Machine-learning estimates, not calculations

wurtzite AlN, complex of substitutional La on the Al sublattice and Mn substituting for Al | surrogate HSE06 (remark: shallow levels aren't counted) | position of the +2/+1 level above the VBM: 0.68 eV
α-Al2O3, substitutional B on the Al sublattice next to Be in place of one Al atom | ML-estimated HSE06 (remark: shallow levels aren't counted) | ε(+1/0) − E_V: 0.99 eV
HfO2 (space group Pca21), Fe_Hf-Y_Hf complex | surrogate HSE06 (remark: shallow levels aren't counted) | +2/+1 charge-state transition energy above the VBM: 0.3 eV
3C-SiC, 1NN complex of one B atom in place of a host Si atom with the F_i defect | estimated HSE06 (remark: shallow levels aren't counted) | energy of the 0/-2 transition above the valence band top: 2.07 eV